Task: estimate the ML-r²SCAN+rVV10 with HSE06 band edges result for tin diselenide monolayer on a titanium nitride (100) electrode (remark: this method failed a lab check).
Answer: Schottky barrier height for electrons 0.01 eV

Task: estimate the ML-DFT-r2SCAN result for dilute-limit W incorporation in fcc platinum.
Answer: E_sol relative to the pure solute element -1.91 eV

Task: estimate the ML-DFT-r2SCAN result for Ca5Sb3 on AlGaN2(0001).
Answer: interfacial energy 1.13 J/m²

Q: What does ML-r²SCAN+rVV10 give for Ca₁₄Ta₆O₂₉ (calcium tantalum oxide) (P1, No. 1)?
A: The predicted Eg is 4.29 eV.

Task: estimate the ML-DFT-HSE06 result for Ac2UAs2N2 (C2/m).
Answer: E_f -1.48 eV per atom

Task: estimate the ML-DFT-r2SCAN result for amorphous Al68Sc20Y12 oxynitride with 5% N (remark: a learned potential made the glass).
Answer: predicted energy gap including band tails 3.76 eV

Task: estimate the ML-DFT-r2SCAN result for dilute-limit Al incorporation in bcc chromium.
Answer: E_sol relative to the pure solute element -0.40 eV

Task: estimate the ML-DFT-r2SCAN result for TiSe on ZnO(000-1).
Answer: interfacial energy -2.89 J/m²

Q: What does ML-DFT-r2SCAN give for the (001) surface of Li2Ni2H5 (Fmmm)?
A: The workfunction is 3.64 eV.

Task: estimate the ML-r²SCAN+rVV10 with HSE06 band edges result for a chromium(110)/hafnium germanate (001) stack.
Answer: Schottky barrier height for electrons 1.86 eV

Task: estimate the ML-RPBE result for the (112) surface of Ti3Pd2AuBN2 (P2/m).
Answer: RPBE ΔE_ads(*H) -0.50 eV

Task: estimate the ML-r²SCAN+rVV10 result for tungsten disulfide monolayer on a tantalum(100) electrode.
Answer: unrelaxed separation energy per unit area 2.06 J/m²

Q: What does ML-DFT-r2SCAN give for the Ir-Al-Ga compound IrAlGa (P6̄m2, No. 187)?
A: The E_f is -0.58 eV per atom.

Q: What does ML-r²SCAN with HSE06 band edges give for Fe3Si on Si(111), with segregated In (remark: this method failed a lab check)?
A: The Schottky barrier height for electrons is 0.43 eV.

Q: What does ML-DFT-r2SCAN give for a (112̄4)-oriented surface of Pd-Tl compound PdTl (P6₃/mmc, No. 194)?
A: The workfunction is 4.05 eV.

Task: estimate the ML model of a dielectric-dependent hybrid with spin–orbit coupling result for the Y₀.₅La₀.₅LuO₃–barium stannate heterointerface, (001) orientation, at the in-plane lattice constant of PbSnO₃ (remark: this method failed a lab check).
Answer: valence-band offset (La₀.₅Y₀.₅LuO₃ minus BaSnO₃) 1.02 eV